Estimates for ideal, clean interfaces

formula  method  remark  work of separation [J/m²]
β-silicon nitride-type Si₃N₄(0001) with a Zr(0001) overlayer  ML-r2SCAN+rVV10  this method failed its lab check  3.6
P3̄m1 BaMg₂As₂(0001)/F4̄3m SiGe(110)  ML-r2SCAN+rVV10  -  1
I4/mmm Sr₂ZnN₂(110)/I4̄2d ZnCN₂(110)  ML-r2SCAN+rVV10  -  1.3
Pnma TiSi(001)/P6₃/mmc Li₃P(0001)  ML-r2SCAN+rVV10  this method failed a lab check: work of separation  1.2
P6₃/mmc SrCuAs(101̄0)/Fm3̄m MgO(100)  ML-r2SCAN+rVV10  -  0.7
Pnma SrSnO₃(001)/Amm2 BaTiO₃(010)  ML-r2SCAN+rVV10  -  2.9
Fm3̄m LiBr(100)/P3̄m1 CaI₂(0001)  ML-r2SCAN+rVV10  -  0.2
P6/mmm YCo₅(112̄1)/P6₃mc BeO(112̄0)  ML-r2SCAN+rVV10  this method failed a lab check: work of separation  1.4